Machine-learning estimates, not calculations

Compound; Space group; Case; Theory; Remark; (-3/-4) transition level above the valence band [eV]
hafnium(IV) oxide; Pca21; complex of a titanium-for-hafnium substitution and an iron-for-hafnium substitution (Ti_Hf–Fe_Hf); estimated HSE06; shallow levels aren't counted; 5.51